| compound | method | remark | formation energy [eV per atom] |
|---|---|---|---|
| amorphous Al₀.₆₃Ti₀.₃₇O₁.₆₈₅ | ML-r2SCAN+rVV10 | a learned potential made the glass | -3.3 |
| amorphous Si₀.₅₇La₀.₃₈K₀.₀₅O₁.₇₃₅ | ML-r2SCAN+rVV10 | a learned potential made the glass | -3.3 |
| amorphous Y₀.₉₄Mg₀.₀₆O₁.₄₇ | ML-r2SCAN+rVV10 | a learned potential made the glass | -3.7 |
| amorphous Sb21Sn17P19Se43 | ML-r2SCAN+rVV10 | a learned potential made the glass | -0.1 |
| amorphous Ge₁₂Sb₃₇Se₂₄Te₂₇ | ML-r2SCAN+rVV10 | a learned potential made the glass | 0.0 |
| amorphous Al₁₃N₅₀Nb₃₇ (mass density 2.818 g cm⁻³) | ML-r2SCAN+rVV10 | a learned potential made the glass | -1.0 |
| amorphous Ba₁₈Ga₁₅Se₆₇ | ML-r2SCAN+rVV10 | a learned potential made the glass | -0.7 |
| amorphous Cu₆₇Ti₃₃ | ML-DFT (r2SCAN) | a learned potential made the glass | 0.0 |
| amorphous In78Ni11Al8Ga3 oxide | ML-r2SCAN+rVV10 | a learned potential made the glass | -1.9 |
| amorphous As₃₅Ge₃₆Se₂₉ | ML-r2SCAN+rVV10 | a learned potential made the glass | 0.0 |
| amorphous Si49B44Ba7 oxide | ML-r2SCAN+rVV10 | a learned potential made the glass | -2.8 |
| amorphous As₅₅Ga₁₅Te₃₀ | ML-r2SCAN+rVV10 | a learned potential made the glass | 0.0 |
| amorphous P₂₇Si₆₁Ta₁₂ | ML-DFT (r2SCAN) | a learned potential made the glass | 0.1 |
| amorphous Si₀.₆₉P₀.₁₂Ta₀.₁₁Zn₀.₀₈O₂.₀₃₅ | ML-r2SCAN+rVV10 | a learned potential made the glass | -2.8 |
| amorphous Hf₀.₇₅Si₀.₁₂Al₀.₀₉B₀.₀₄O₁.₉₃₅ | ML-r2SCAN+rVV10 | a learned potential made the glass | -3.5 |
| amorphous Zn₀.₇₇Ta₀.₁₈W₀.₀₅O₁.₃₇ | ML-r2SCAN+rVV10 | a learned potential made the glass | -2.0 |